Estimates, from a fitted model

For each compound: ML-estimated Debye temperature θ_D [kelvin]; ML-estimated compression modulus [GPa]; ML-estimated linear thermal expansion coefficient [×10⁻⁶ K⁻¹]
Ca2BaFeO6 = 404 100 13
Lu0.01Dy1.99Al3Si2 [C2/m] = 423 90 13
Er3.9CoMg1.1 = 207 56 13
Ba2 C7 Mo3 = 364 110 7.4
B3 C4 La4 = 370 90 7.9
Ba1 Mo1 S4 = 197 30 15
Ce1 Co1 Mn5 = 321 100 16
Al2 Dy1 Ni5 = 398 140 12
Sr3Sb2 = 198 35 18
Ta0.01Nb0.99O3 = 436 110 3.8
As1 Cd1 Si5 = 392 74 5.7
C8 Hf3 Os3 Si2 = 403 250 5.8
As3 Mg2 Sr2 = 305 47 14
Ir0.45C0.45Sb0.84Se = 213 59 10
Sb1.94As0.06Rh3.5S2 = 263 120 11
Co1 Cu3 N6 S6 [P-31m] = 290 39 16
Au2 Pt2 Sn1 = 184 170 12
Nd1 Pd2 Te2 = 192 80 14
Ge1 Ni2 V1 = 266 180 14
FeGd = 241 60 13
Ce2 Ni11 P8 Pr2 = 394 140 12
C1 Cr2 O3 Si1 = 610 130 7.7
Mg1 Sb4 Sn2 = 204 41 15
As3 Au1 Ge2 = 245 79 7.8